ML estimates for real and hypothetical materials (not calculations)

FeSnSbO₆ in P4₂nm, No. 102 | ML-HSE06, on the structure from r²SCAN+U | ε_∞ 4.42
amorphous Si₉.₉Al₁₀.₃Hf₉.₆Ta₄.₅O₆₅.₇ | ML-r2SCAN meta-GGA (remark: a learned potential made the glass) | ε_s 9.8
TiSb/AlP(001) | ML-r²SCAN with HSE06 band edges (remark: this method failed a lab check) | n-SBH 0.50 eV
V₂B in Fddd, No. 70, neutral Va_B defect, B-rich | ML-r2SCAN meta-GGA | defect formation energy 3.20 eV
ordered Mg₀.₅Zn₀.₅Te in I-42d, No. 122, (1 0 1) surface, from the bulk band edges | ML-r²SCAN+rVV10 | ionization potential 5.92 eV
CdSe–In₀.₂₅Al₀.₇₅As₀.₃₇₅Sb₀.₆₂₅ heterointerface on a (001) ZnTe substrate | ML-HSE06 + spin-orbit coupling (remark: this method failed a lab check) | conduction-band edge of In₀.₂₅Al₀.₇₅As₀.₃₇₅Sb₀.₆₂₅ above that of CdSe 1.16 eV
HoOF in I41md | ML-r2SCAN meta-GGA | r2SCAN electronic dielectric constant 3.06
Gd₃BiO₆ in R-3m, No. 166, Gd diffusion via vacancies, ion charge: 3, path: the easiest | ML-r²SCAN on a learned potential's paths | E_m 2.33 eV
In₀.₃₇₅Al₀.₆₂₅As₀.₅₆₂₅P₀.₄₃₇₅–AlₓGa₁₋ₓAs (x = 0.0625) heterointerface on a (001) In₀.₆₈₇₅Al₀.₃₁₂₅As substrate | ML-HSE06 + spin-orbit coupling (remark: this method failed a lab check) | valence-band edge of In₀.₃₇₅Al₀.₆₂₅As₀.₅₆₂₅P₀.₄₃₇₅ above that of Al₀.₀₆₂₅Ga₀.₉₃₇₅As -0.52 eV
amorphous lead-germanium-selenium (8 at.% Pb, 26 at.% Ge and 66 at.% Se) | ML-r²SCAN+rVV10 (remark: a learned potential made the glass) | per-atom formation energy -0.21 eV atom⁻¹
Ca₃BAs₃ in P-62m, No. 189 | ML-HSE06 hybrid DFT | estimated band-gap energy 1.13 eV
monolayer Sb2Te3 on TaSe2 | ML-r²SCAN+rVV10 with HSE06 band edges (remark: this method failed a lab check) | n-SBH 0.56 eV
amorphous La₁₉.₃Te₁₁.₄Ta₅O₆₄.₃ | ML-HSE06 hybrid DFT (remark: a learned potential made the glass) | estimated E_gap (incl. tail states) 4.20 eV
SrAsSe₃ bilayer | ML-r²SCAN+rVV10 (remark: this method failed a lab check) | interfacial work of separation 0.272 J/m2
amorphous Ti₂₂.₆Sn₁₃.₉O₄₄.₄N₁₉ | ML-r²SCAN+rVV10 (remark: a learned potential made the glass) | per-atom formation energy -2.25 eV atom⁻¹
YCu₃Sc₂S₆ in R3, No. 146 | ML-r²SCAN+rVV10 | conduction-band effective mass 1.04 m₀